Machine-learning estimates for real and hypothetical materials:

According to ML-r2SCAN meta-GGA, AlSi4B3F28 in P213 has an electronic dielectric constant of 1.9. At the ML-r2SCAN meta-GGA level, rubidium aluminum sulfide (RbAlS) in C2/m shows an electronic dielectric constant of 5.2. At the ML-r2SCAN meta-GGA level, Zn2MgSeS2 in Imm2 shows a high-frequency dielectric constant ε_∞ (r2SCAN) of 5.0. According to ML-r2SCAN meta-GGA, copper iron oxide (CuFe2O4) in P-1 has an electronic dielectric constant of 6.8. At the ML-r2SCAN meta-GGA level, Pr3WO6(ScO3) in P63 shows an electronic dielectric constant of 4.5. At the ML-r2SCAN meta-GGA level, KPHSe3 in C2/m shows an electronic dielectric constant of 5.0. According to ML-HSE06, on the structure from B3LYP, zinc gallium oxide (Zn2Ga2O5) in Cm has an optical dielectric constant ε_∞ calculated with HSE06 of 3.6. According to ML-r2SCAN meta-GGA, Cd2Ge3N8 in C2/m has an electronic dielectric constant of 6.4. At the ML-r2SCAN meta-GGA level, RhBaSi3As5 in P1 shows a high-frequency dielectric constant ε_∞ (r2SCAN) of 14. According to ML-r2SCAN meta-GGA, lithium lead zinc oxide (Li2PbZnO4) in P2/m has an electronic dielectric constant of 4.5. According to ML-r2SCAN meta-GGA, YIn(BO3)2 in R-3 has a high-frequency dielectric constant ε_∞ (r2SCAN) of 3.3. At the ML-r2SCAN meta-GGA level, SnTaO3N in Cc shows a high-frequency dielectric constant ε_∞ (r2SCAN) of 5.8. At the ML-r2SCAN meta-GGA level, zinc indium sulfide (ZnIn2S4) in P-42m shows a high-frequency dielectric constant ε_∞ (r2SCAN) of 5.6. According to ML-r2SCAN meta-GGA, bismuth telluride (Bi2Te3) in P-31c has a high-frequency dielectric constant ε_∞ (r2SCAN) of 23. At the ML-HSE06 hybrid DFT level, barium lanthanum titanium oxide (BaLa2TiO6) in Pc shows an electronic dielectric constant of 4.4. At the ML-HSE06 hybrid DFT level, CaY4Si3O13 in Aem2 shows an electronic dielectric constant of 3.2. At the ML-r2SCAN meta-GGA level, lithium indium fluoride (Li3InF6) in P21/c shows a high-frequency dielectric constant ε_∞ (r2SCAN) of 2.1. At the ML-r²SCAN+U level, CeMoBO6 in P21/c shows an electronic dielectric constant of 4.1. According to ML-HSE06 hybrid DFT, TiSnCl6 in Fm-3m has an electronic dielectric constant of 4.6. At the ML-r2SCAN meta-GGA level, Hf3Sn2S8 in Pbam shows a high-frequency dielectric constant ε_∞ (r2SCAN) of 7.9. According to ML-r2SCAN meta-GGA, strontium yttrium scandium sulfide (Sr2YScS5) in Cmc21 has an electronic dielectric constant of 5.5. According to ML-r2SCAN meta-GGA, strontium tin oxide (Sr2SnO4) in Cmce has an electronic dielectric constant of 3.6. At the ML-r²SCAN and HSE06 level, cobalt copper tungsten oxide (CoCu2WO6) in P-1 shows an electronic dielectric constant of 5.3. At the ML-r²SCANh level, strontium oxide (SrO2) in C2/c shows an electronic dielectric constant of 2.9. At the ML-r2SCAN meta-GGA level, sodium silver fluoride (NaAgF2) in R-3m shows a high-frequency dielectric constant ε_∞ (r2SCAN) of 2.6. At the ML-HSE06 hybrid DFT level, thallium iron selenide (TlFe2Se3) in Cmcm shows an electronic dielectric constant of 8. At the ML-r²SCAN+U and HSE06 level, strontium hafnium aluminum oxide (Sr3HfAl2O9) in C2 shows an electronic dielectric constant of 3.7. At the ML-r2SCAN meta-GGA level, radium arsenide (RaAs8) in P2/m shows a high-frequency dielectric constant ε_∞ (r2SCAN) of 11. According to ML-r2SCAN meta-GGA, barium mercury selenide (Ba2HgSe2) in I-4 has a high-frequency dielectric constant ε_∞ (r2SCAN) of 6.5. According to ML-HSE06 hybrid DFT, CsBS2 in R-3c has an electronic dielectric constant of 3.2. According to ML-r²SCAN and r²SCAN+rVV10, magnesium iodide (MgI2) in P-3m1 has an electronic dielectric constant of 4.0. According to ML-HSE06 hybrid DFT, strontium copper oxide (SrCuO2) in P4/mmm has an electronic dielectric constant of 5.0.